Properties predicted by machine learning for materials that may not exist (not simulated directly):

When rhombohedral manganese hexafluorosilicate (R-3) is calculated with ML-r²SCAN+U, the average sound velocity is 3.10 km s⁻¹.